Output of a DFT surrogate (not calculations):

ClLa4Sb3 (space group I4/mmm) | ML-r2SCAN meta-GGA | formation energy -1.70 eV/atom
ordered K0.75Rb0.25URhS3 (space group Cmcm) | ML-HSE06 hybrid DFT | estimated VBM–CBM gap 0.12 eV
non-crystalline SiTe (atomic ratio Si:Te = 42:58) | ML-r2SCAN+D3 (remark: a learned potential made the glass) | formation energy per atom 0.01 eV/atom
non-crystalline Si26.7Zn9.9O63.4 | ML-r2SCAN+rVV10 (remark: a learned potential made the glass) | elastic modulus (E) 61 GPa
alpha-Cr, P at infinite dilution | ML-r2SCAN meta-GGA | solution energy E_sol (elemental solute reference) -0.10 eV
Sn(101) contact to HfS2 monolayer | ML-r2SCAN+rVV10 | ideal work of separation (unrelaxed) 0.39 J m⁻²
C2FeNb (space group Amm2) | ML-r2SCAN meta-GGA | estimated VBM–CBM gap 0.00 eV
diamond(110) covered by NbS | ML-r2SCAN with HSE06 band edges (remark: this method failed a lab check) | Ec − EF at the interface 4.04 eV
BiCu2SbS4 (space group Pmc21) | ML-r2SCAN meta-GGA | estimated VBM–CBM gap 0.86 eV
IrRhRu3Si3 (space group R-3m), Rh diffusion via vacancies, path: the easiest | ML-r2SCAN on a learned potential's paths | barrier height for migration 2.95 eV
monolayer BiOI on ZrSiTe | ML-r2SCAN+rVV10 | ideal work of separation (unrelaxed) 0.22 J m⁻²
Zr2InN(0001) deposited on Cu2O(110) | ML-r2SCAN+rVV10 (remark: this method failed a lab check) | work per unit area to separate the interface into two free surfaces 4.68 J m⁻²